{"compound": "P42/mnm SnO2(110) on Fm-3m ZrO2(110), fit 2", "method": "ML-r2SCAN+rVV10 with HSE06 band edges", "valence-band offset (film minus the substrate) [eV]": -0.41}
{"compound": "Na2AuGaO4", "space_group": "C2/m", "method": "ML-r2SCAN+U", "remark": "without LO-TO splitting", "ω_max(Γ) [cm-1]": 621}
{"compound": "BaSrFe2Se2O2", "space_group": "Pnma", "system": "temperature: 300", "method": "ML-r2SCAN", "isotope-pure κph at room temperature, averaged over directions (BTE, r2SCAN) [W/m-K]": 2.86}
{"compound": "Ba2Y2O5", "space_group": "C2/m", "system": "Ba on Y's site", "method": "ML-r2SCAN with HSE06 band edges", "remark": "further charges may be stable", "(1-/0) defect level above the top of the valence band [eV]": 1.28}
{"compound": "InAl3Sb4", "space_group": "P3", "system": "Al self-interstitial (Al_i)", "method": "ML-r2SCAN+rVV10 with HSE06 band edges", "remark": "further charges may be stable", "(0/1+) defect level above the top of the valence band [eV]": 1.50}
{"compound": "FeMoF6", "space_group": "P2/m", "method": "ML-r2SCAN+U", "shear modulus G [GPa]": 28.0}
{"compound": "Dy2CuSi2Ge2O12", "space_group": "P-1", "system": "carriers: electrons", "method": "ML-HSE06 with spin-orbit coupling where it matters, over all directions", "electron band mass [m_e]": 13.7}
{"compound": "amorphous As71Al22Sr7 oxynitride with 34% N", "method": "an ML model of a learned potential", "density ρ [g/cm³]": 3.97}
{"compound": "Hg3CdIn2O4(BO3)2", "space_group": "Pbam", "system": "(011) surface", "method": "ML-r2SCAN", "γ_surf [J/m²]": 0.66}
{"compound": "glassy zirconium titanium zinc oxide (Ti/(Zr+Ti+Zn) = 0.05, Zn/(Zr+Ti+Zn) = 0.04)", "method": "ML-r2SCAN+rVV10", "remark": "a learned potential made the glass", "energy of formation from the elements [eV per atom]": -3.60}
{"compound": "C6H14ClNO", "space_group": "P2_1", "method": "ML-r2SCAN+rVV10", "electron band mass [m_e]": 2.32}
{"compound": "GaAs0.5625P0.4375/Zn0.5625Cd0.4375S on GaAs(001)", "method": "ML-HSE06 with spin–orbit coupling", "remark": "this method failed a lab check", "conduction-band offset (second layer minus the first layer) [eV]": -0.43}